Estimates from a network trained on simulations for real and hypothetical materials (not first-principles results):

[ML-r2SCAN+U] CaNiZnF6 (calcium nickel zinc fluoride) (P-31c, #163), evaluated at temperature T = 300 K: k_L (no isotope scattering) = 5.4 W m⁻¹ K⁻¹
[ML-DFT-HSE06] C9H7IN2O (P-1, #2): estimated VBM–CBM gap = 3.38 eV
[ML-DFT-HSE06] WO2 (tungsten oxide) (P6_3/mmc, #194), Br-for-O substitution (Br_{O}) (remark: further charges may be stable): charge-state transition level (-/0) referenced to the VBM = 1.95 eV
[ML-r2SCAN+rVV10] melt-quenched amorphous zirconium silicon oxide (Si/(Zr+Si) = 0.46) (remark: a learned potential made the glass): density (d) = 3.93 g cm⁻³
[ML-DFT-r2SCAN] ScTiVN3 (Imm2) (remark: without LO-TO splitting): highest optical phonon frequency at Γ = 617 cm^-1
[ML-DFT-r2SCAN] Pd5Ag6As (palladium silver arsenide) (I4mm, #107), (111) facet: surface formation energy = 1.16 J m⁻²
[ML-DFT-r2SCAN] PdTiF6 (palladium titanium fluoride) (R-3, #148), (01-12) facet, from the bulk band edges: VBM depth below vacuum = 8.47 eV
[ML-r2SCAN+rVV10] ZnTl3CeKCl11 (C2/c, #15): effective mass (holes) = 28.2 m0